Surrogate-model predictions

According to surrogate r2SCAN+rVV10, P4/nmm TaMoN(001) on F-43m TmNiSb(110) (remark: this method failed a lab check: work of separation) has a work of separation of 1.76 J/m².
At the surrogate r2SCAN+rVV10 level, cubic RuAl(100) deposited on orthorhombic V2B3(111) shows a work of separation of 5.42 J/m².
According to surrogate r2SCAN+rVV10, tetragonal MoSi2(110) deposited on cubic ZnS(111)B (remark: this method failed a lab check: work of separation) has a work of separation of 1.14 J/m².
According to surrogate r2SCAN+rVV10, cubic Ca(100) deposited on orthorhombic LiC(101) (remark: this method failed a lab check: work of separation) has a work of separation of 0.97 J/m².
At the surrogate r2SCAN+rVV10 level, cubic InAs(100) deposited on tetragonal SnO(001) shows a work of separation of 0.34 J/m².
According to surrogate r2SCAN+rVV10, cubic TmAu(111) deposited on rhombohedral RbLaO2(0001) (remark: this method failed a lab check: work of separation) has a work of separation of 0.42 J/m².
At the surrogate r2SCAN+rVV10 level, hexagonal Ti5Si3(10-10) deposited on ferroelectric orthorhombic ZrO2(110) (remark: this method failed a lab check: work of separation) shows a work of separation of 3.07 J/m².
At the surrogate r2SCAN+rVV10 level, Ccce AuSn4(110) on P63mc CdSe(10-10) (remark: this method failed a lab check: work of separation) shows a work of separation of 0.58 J/m².
At the surrogate r2SCAN+rVV10 level, cubic RbCl(100) deposited on cubic YN(100) shows a work of separation of 0.28 J/m².
At the surrogate r2SCAN+rVV10 level, hexagonal LaCu2(0001) deposited on tetragonal TaO2(101) shows a work of separation of 1.76 J/m².
At the surrogate r2SCAN+rVV10 level, orthorhombic ScSi(010) deposited on cubic SrMg(100) shows a work of separation of 1.53 J/m².
According to surrogate r2SCAN+rVV10, F-43m CuI(100) on Fm-3m PbS(100) has a work of separation of 0.47 J/m².
According to surrogate r2SCAN+rVV10, rhombohedral AgScO2(01-12) deposited on tetragonal SnO2(100) has a work of separation of 1.26 J/m².
At the surrogate r2SCAN+rVV10 level, P63/mmc WB2(0001) on R-3m Sr2NI(0001) (remark: this method failed a lab check: work of separation) shows a work of separation of 0.64 J/m².
According to surrogate r2SCAN+rVV10, B2 PrMg(100) deposited on hexagonal PtSn(10-10) has a work of separation of 2.65 J/m².
According to surrogate r2SCAN+rVV10, monoclinic Sr2Ru3O10(100) deposited on tetragonal Hf2Si(101) has a work of separation of 3.43 J/m².
According to surrogate r2SCAN+rVV10, hexagonal LaGa2(10-11) deposited on hexagonal NiAs(10-10) has a work of separation of 1.88 J/m².
At the surrogate r2SCAN+rVV10 level, 6H SiC(10-10) deposited on orthorhombic YCuS2(100) shows a work of separation of 1.52 J/m².
At the surrogate r2SCAN+rVV10 level, Cu(111) on Al-ended Ti2AlN(0001) (211 MAX structure) (remark: this method has passed no lab check, and failed one on pairs that react) shows a work of separation of 3.3 J/m².
According to surrogate r2SCAN+rVV10, Pmc21 AlInN2(010) [wurtzite (10-10)] on P4/nmm BiOBr(001) has a work of separation of 0.4 J/m².
At the surrogate r2SCAN+rVV10 level, cubic ZrRu(110) deposited on cubic ZnS(100) (remark: this method failed a lab check: work of separation) shows a work of separation of 2.34 J/m².
According to surrogate r2SCAN+rVV10, Fd-3m HfMo2(111) on P63/mmc Mo2GaC(0001) has a work of separation of 6.39 J/m².
According to surrogate r2SCAN+rVV10, hexagonal Zr(10-11) deposited on orthorhombic LiC(101) (remark: this method failed a lab check: work of separation) has a work of separation of 2.23 J/m².
At the surrogate r2SCAN+rVV10 level, cubic LaSe(100) deposited on hexagonal Ti2InN(0001) shows a work of separation of 1.94 J/m².
According to surrogate r2SCAN+rVV10, fcc Cu(100) deposited on cubic ZnSe2(110) (remark: this method failed a lab check: work of separation) has a work of separation of 1.91 J/m².
According to surrogate r2SCAN+rVV10, orthorhombic ZrSi(001) deposited on hcp Os(10-11) has a work of separation of 4.98 J/m².
According to surrogate r2SCAN+rVV10, P4/mmm TaRu(101) on Pnma MgB4(101) (remark: this method failed a lab check: work of separation) has a work of separation of 2.99 J/m².
According to surrogate r2SCAN+rVV10, cubic FeNi3(100) deposited on TaN(10-11) (P-62m) has a work of separation of 3.75 J/m².
At the surrogate r2SCAN+rVV10 level, Pmmn Cu3Ge(100) on P63/mmc Nb2GaC(0001) shows a work of separation of 4.2 J/m².
According to surrogate r2SCAN+rVV10, Im-3m V(100) on Pm-3n W(111) has a work of separation of 5.74 J/m².
According to surrogate r2SCAN+rVV10, TiSi2(001) (Cmcm) deposited on cubic Mo3Ge(100) has a work of separation of 3.59 J/m².
According to surrogate r2SCAN+rVV10, cubic Ir(111) deposited on AuCu3-type TmIn3(100) has a work of separation of 3.78 J/m².